According to ML-r2SCAN with HSE06's shift, glassy ZrTaTiAlOx (Zr:Ta:Ti:Al = 40:26:24:10) (remark: a learned potential made the glass; this method failed a lab check) has an estimated optical gap E_opt from Tauc extrapolation of 4.4 eV.
According to ML-r2SCAN with HSE06's shift, glassy ZnWGaOx (Zn:W:Ga = 50:35:15) (remark: a learned potential made the glass; this method failed a lab check) has an estimated optical gap E_opt from Tauc extrapolation of 4.1 eV.
According to ML-r2SCAN, a neutral Ga vacancy in Y3Hf4Ga3Ir6 (P-62m) (Ga-rich) has a formation energy of 2.3 eV.
According to ML-r2SCAN, C5In (Cmcm) has a bulk elastic modulus of 110 GPa.
According to ML-r2SCAN+rVV10, C8H24Cl2CuY4O8 (P-1) has an effective mass of electrons of 22 m_e.
At the ML-HSE06 level, Ca2ZnSi3IrO10 (P21/c) shows an estimated VBM–CBM gap of 2.9 eV.
According to ML-r2SCAN, Ho12Sb3Te5As9Se3 (P21/m) has a bulk elastic modulus of 64 GPa.
At the ML-r2SCAN level, the (013) surface of Hf5Mo23N26 (P21/m) shows a vacuum work function of 4.1 eV.